Surrogate-model predictions for real and hypothetical materials

1. Fe8Ge7 [P-3m1], (11-20) surface: ML-RPBE adsorption energy of H by RPBE -0.45 eV
2. CaAs3Al2 [P-3m1], (01-11) surface: ML-r²SCAN adsorption energy of O by r2SCAN -0.77 eV
3. yttrium platinum silicide (Y3PtSi3) [No. 44], (001)-oriented surface: ML-RPBE adsorption energy of N by RPBE -0.87 eV
4. tantalum silicide (Ta3Si4) [No. 139], (001)-oriented surface: ML-RPBE adsorption energy of CH3 by RPBE 0.39 eV